ML estimates for possibly hypothetical materials (not simulated directly):

Within ML-r2SCAN, Ca3H7Re (P63/mmc) is found to have a conduction-band effective mass of 1.17 m0.

Within ML-r2SCAN+U+rVV10, In2O11PbV2Zr (R3m) is found to have a conduction-band effective mass of 3.7 m0.